Machine-learning estimates, not calculations

{"compound": "rhombohedral LaAlO3", "space_group": "R-3c", "system": "nearest-neighbour configuration of C on the La sublattice and Ca occupying one Al site", "method": "surrogate HSE06", "charge-conserving binding energy for C_La(+1) + Ca_Al(-1) → C_La–Ca_Al(0) [eV]": 1.06}
{"compound": "4H-SiC", "space_group": "P63mc", "system": "F on C's site next to Sb on Si's site", "method": "ML-estimated HSE06", "remark": "shallow levels aren't counted", "+2/+1 level, VBM-referenced [eV]": 2.04}
{"compound": "alpha-quartz SiO2", "space_group": "P3221", "system": "Ge_Si-I_O complex", "method": "ML-estimated HSE06", "remark": "shallow levels aren't counted", "-1/-2 level, VBM-referenced [eV]": 7.53}
{"compound": "θ-Al2O3", "system": "arsenic replacing an oxygen atom paired with substitutional gallium on the aluminum sublattice", "method": "surrogate HSE06", "binding energy (Fermi level at mid-gap) [eV]": 0.34}
{"compound": "baddeleyite-type HfO2", "system": "interstitial Li next to an O interstitial", "method": "ML-HSE06", "remark": "shallow levels aren't counted", "charge transition level (+1/-1) below the conduction band minimum [eV]": 3.57}
{"compound": "bulk 2H-WS2", "system": "Hf in interstitial configuration [+2]", "method": "ML-estimated HSE06", "migration enthalpy [eV]": 1.62}
{"compound": "HfSiO4", "space_group": "I41/amd", "system": "Fe migration by the interstitial mechanism, zircon-type, charge +2", "method": "surrogate r2SCAN", "rate-limiting migration barrier [eV]": 0.55}
{"compound": "crystalline InGaZnO4, with Ga and Zn ordered in rows", "system": "As_Zn-Cr_i pair", "method": "estimated HSE06", "binding energy with the Fermi level at the valence band's top [eV]": -2.42}